Estimates, from a fitted model

Each compound, then its ML-estimated hardness [GPa]
Sm4PtMg is 2.56
MnAl3.76N0.24 is 5.8
Cs4NbAgBi2Se8 is 1.03
ZrYb2 is 0.76
gadolinium disilicide (GdSi2) is 4.31
Sc4Cu7 is 2.82
MoCo2P2 is 10.1
Sn4BSb6 is 2.48